Rough figures, taken from calculations and perturbed at random.

We report the approximate r2SCAN (Ansatz, on VASP's structure) segregation energy from the bulk for Se for Si in the film (site 6, with 7 Ti and 2 Si as neighbours) at a contact of amorphous Ti0.50Si0.50 on Si, wide sample 3 as about -1.35 eV.
Based on approximate r2SCAN (VASP, relaxed), the segregation energy from the bulk for an amorphous Ti0.50(Si,Ge)0.50 contact to Si0.5Ge0.5 (sample 13) with one Ge atom in the film (site 1, coordinated to 5 Ti and 1 Ge) replaced by Ga is estimated at -0.69 eV.
The predicted segregation energy from the bulk for substitutional P on Si site 1 (3 Ge and 1 Si neighbors) in layer 1 of the a-Ti0.50(Si,Ge)0.50/Si0.5Ge0.5 interface (sample 15), using approximate HSE06 (VASP, unrelaxed, k points: 2), is about -0.80 eV.
Modelling substitutional Ga on Si site 3 (2 Ti and 4 Si neighbors) in layer 2 of the a-Ti0.50Si0.50/Si interface (sample 14) with approximate r2SCAN (VASP, unrelaxed, k points: 2), one finds that the segregation energy from the bulk is -1.5 eV.
Question: For B for Si in plane 5 (site 1, with 4 Si as neighbours) at a contact of amorphous Ti0.50Si0.50 on Si, sample 5, what is the segregation energy from the bulk in approximate r2SCAN (VASP, relaxed)? Answer: -0.3 eV.
Note on substitutional Ga on Si site 14 (6 Ti and 2 Si neighbors) in the film of the amorphous Ti0.33Si0.67/Si contact (sample 4): segregation energy from the bulk with approximate r2SCAN (VASP, relaxed) is -0.64 eV.
As for P for Si in plane 5 (site 3, with 4 Si as neighbours) at a contact of amorphous Ti0.50(Si,Ge)0.50 on Si0.5Ge0.5, wide sample 4, the segregation energy from the bulk with approximate HSE06 (VASP, unrelaxed) comes out at about -0.70 eV.
Note on B for Si in the film (site 4, with 3 Ti, 2 Ge and 2 Si as neighbours) at a contact of amorphous Ti0.50(Si,Ge)0.50 on Si0.5Ge0.5, sample 4: segregation energy from the bulk with approximate r2SCAN (VASP, relaxed) is -0.3 eV.
For reference, the approximate HSE06 with spin–orbit coupling segregation energy from the bulk for the gallium impurity occupying silicon site 2 in plane 5, surrounded by 4 Si, at an amorphous Ti0.50Si0.50 contact on silicon (sample 1) is -0.58 eV.
